{"compound": "2L-LiTaCl6", "method": "ML-r²SCAN+rVV10", "remark": "this method failed a lab check", "work of adhesion (W_ad) [J m-2]": 0.21}
{"compound": "bilayer MoCdSO6", "method": "ML-r²SCAN+rVV10", "remark": "this method failed a lab check", "work of adhesion (W_ad) [J m-2]": 0.45}
{"compound": "2L-As2SO6", "method": "ML-r²SCAN+rVV10", "remark": "this method failed a lab check", "work of adhesion (W_ad) [J m-2]": 0.31}
{"compound": "2L-Cr3Se4", "method": "ML-r²SCAN+rVV10", "remark": "this method failed a lab check", "work of adhesion (W_ad) [J m-2]": 0.37}